Properties predicted by machine learning (not first-principles results):

1. monoclinic cesium uranyl nitrate (CsUO₂(NO₃)₃) (C2/c, no. 15), cesium vacancy (Vac(Cs)) diffusion, ion charge: 1, path: the easiest: ML-HSE06 on a learned potential's paths diffusion barrier 1.0 eV
2. cubic Ga₃AlAs₄ (P4̄3m, no. 215), aluminum hopping between interstitial positions, ion charge: 3, path: the easiest: ML-HSE06 on a learned potential's paths diffusion barrier 1.0 eV